{"formula": "cubic TiN (100)/monoclinic Y2MoO6 (110) interface", "xc": "ML-r²SCAN+rVV10", "remark": "this method failed a lab check", "separation work [J m⁻²]": 1.32}
{"formula": "Pm-3m Ca3PN(110) on Fm-3m Co2MnSi(211), fit 3", "xc": "ML-r²SCAN+rVV10", "remark": "this method failed a lab check", "separation work [J m⁻²]": 2.06}
{"formula": "Fm-3m CaF2(111) on I-42d CuGaS2(101), fit 2", "xc": "ML-r²SCAN+rVV10", "remark": "this method failed a lab check", "separation work [J m⁻²]": 0.39}
{"formula": "P63mc GaN(11-20) on Cmc21 Rb2S3(110)", "xc": "ML-r²SCAN+rVV10", "remark": "this method failed a lab check", "separation work [J m⁻²]": 0.53}
{"formula": "Fm-3m CaTe(100) on I-43d Bi4Ge3O12(100)", "xc": "ML-r²SCAN+rVV10", "remark": "this method failed a lab check", "separation work [J m⁻²]": 0.92}
{"formula": "Fm-3m CaF2(111) on Pnma LaGaO3(100)", "xc": "ML-r²SCAN+rVV10", "remark": "this method failed a lab check", "separation work [J m⁻²]": 1.16}
{"formula": "P63mc BeO(10-10) on Fd-3m Si(111)", "xc": "ML-r²SCAN+rVV10", "remark": "this method failed a lab check", "separation work [J m⁻²]": 1.04}
{"formula": "tetragonal PrOBr (001)/tetragonal PbTiO3 (100) interface", "xc": "ML-r²SCAN+rVV10", "remark": "this method failed a lab check", "separation work [J m⁻²]": 0.44}
{"formula": "orthorhombic AlInN2 (010) [wurtzite (10-10)]/cubic BaS (100) interface", "xc": "ML-r²SCAN+rVV10", "remark": "this method failed a lab check", "separation work [J m⁻²]": 0.82}
{"formula": "cubic Pt (100)/cubic Cs2PtCl6 (100) interface, lattice match 2", "xc": "ML-r²SCAN+rVV10", "remark": "this method failed a lab check", "separation work [J m⁻²]": 0.34}
{"formula": "monoclinic Ni3Sn4 (20-1)/hexagonal WS2 (0001) interface", "xc": "ML-r²SCAN+rVV10", "remark": "this method failed a lab check", "separation work [J m⁻²]": 0.53}
{"formula": "hexagonal InGaO3 (10-10)/trigonal CaZn2P2 (0001) interface, lattice match 2", "xc": "ML-r²SCAN+rVV10", "remark": "this method failed a lab check", "separation work [J m⁻²]": 1.00}
{"formula": "P4/mbm Hf3Ge2(110) on Fm-3m Cu(111)", "xc": "ML-r²SCAN+rVV10", "remark": "this method failed a lab check", "separation work [J m⁻²]": 3.58}
{"formula": "hexagonal AlN (10-10)/cubic ScAuSn (110) interface", "xc": "ML-r²SCAN+rVV10", "remark": "this method failed a lab check", "separation work [J m⁻²]": 1.83}
{"formula": "monoclinic NbAs2 (20-1)/trigonal CaMg2As2 (10-11) interface", "xc": "ML-r²SCAN+rVV10", "remark": "this method failed a lab check", "separation work [J m⁻²]": 0.78}
{"formula": "hexagonal Ta2GaC (0001)/cubic Au (100) interface, lattice match 2", "xc": "ML-r²SCAN+rVV10", "remark": "this method failed a lab check", "separation work [J m⁻²]": 4.36}
{"formula": "cubic VH2 (111)/cubic ZnSe2 (110) interface", "xc": "ML-r²SCAN+rVV10", "remark": "this method failed a lab check", "separation work [J m⁻²]": 0.94}
{"formula": "tetragonal Ba4Sb2O (101)/trigonal SiO2 (10-10) interface, lattice match 3", "xc": "ML-r²SCAN+rVV10", "remark": "this method failed a lab check", "separation work [J m⁻²]": 2.29}
{"formula": "cubic Pt (100)/cubic GeTe (110) interface", "xc": "ML-r²SCAN+rVV10", "remark": "this method failed a lab check", "separation work [J m⁻²]": 3.01}
{"formula": "tetragonal NbAs (001)/rhombohedral KLaTe2 (10-14) interface", "xc": "ML-r²SCAN+rVV10", "remark": "this method failed a lab check", "separation work [J m⁻²]": 1.59}
{"formula": "Fd-3m La2Hf2O7(110) on Fm-3m BaF2(111)", "xc": "ML-r²SCAN+rVV10", "remark": "this method failed a lab check", "separation work [J m⁻²]": 0.67}
{"formula": "cubic ScAl3 (111)/rhombohedral RbLaS2 (0001) interface", "xc": "ML-r²SCAN+rVV10", "remark": "this method failed a lab check", "separation work [J m⁻²]": 0.23}
{"formula": "rhombohedral Al2O3 (01-12)/cubic AgI (110) interface", "xc": "ML-r²SCAN+rVV10", "remark": "this method failed a lab check", "separation work [J m⁻²]": 0.39}
{"formula": "orthorhombic Cu2CdSiS4 (010)/tetragonal AgAlTe2 (101) interface", "xc": "ML-r²SCAN+rVV10", "remark": "this method failed a lab check", "separation work [J m⁻²]": 0.31}
{"formula": "orthorhombic LaAsTe (100)/tetragonal CuInS2 (110) interface", "xc": "ML-r²SCAN+rVV10", "remark": "this method failed a lab check", "separation work [J m⁻²]": 0.90}
{"formula": "tetragonal Sn (100)/orthorhombic Ba2PdF6 (100) interface", "xc": "ML-r²SCAN+rVV10", "remark": "this method failed a lab check", "separation work [J m⁻²]": 0.53}
{"formula": "orthorhombic Ba2ZnBi2 (010)/tetragonal MgTa2O6 (100) interface", "xc": "ML-r²SCAN+rVV10", "remark": "this method failed a lab check", "separation work [J m⁻²]": 0.75}
{"formula": "tetragonal Co2B (110)/TiO2 (101) [I4_1/amd] interface", "xc": "ML-r²SCAN+rVV10", "remark": "this method failed a lab check", "separation work [J m⁻²]": 1.69}
{"formula": "Fm-3m LuN(100) on P4/nmm BaZrN2(001)", "xc": "ML-r²SCAN+rVV10", "remark": "this method failed a lab check", "separation work [J m⁻²]": 0.86}
{"formula": "tetragonal BaZrN2 (001)/cubic InSb (110) interface", "xc": "ML-r²SCAN+rVV10", "remark": "this method failed a lab check", "separation work [J m⁻²]": 0.43}
{"formula": "cubic HfW2 (110)/tetragonal Ba2ZnN2 (001) interface", "xc": "ML-r²SCAN+rVV10", "remark": "this method failed a lab check", "separation work [J m⁻²]": 2.73}
{"formula": "orthorhombic Ba2ZnBi2 (011)/tetragonal Cu2HgSiTe4 (001) interface", "xc": "ML-r²SCAN+rVV10", "remark": "this method failed a lab check", "separation work [J m⁻²]": 0.74}